ML-r²SCAN gives Ga2Zn5Mg (I4/mmm, #139) an ε_2^inter(1 eV) of 59.
ML-r²SCAN+U gives V8SrTe18 (P-3c1, #165) a maximum magnetic moment on an individual atom of 2.09 μB.
ML-r²SCAN+U gives Mg7Mn15B14O43 (P-3m1) a vibrational Helmholtz energy A_vib at 298 K of 72 meV per atom.
ML-r²SCAN predicts that Au2Y3Sr (Pmc21, #26) has a dielectric loss factor ε″ at 633 nm wavelength of 15.3.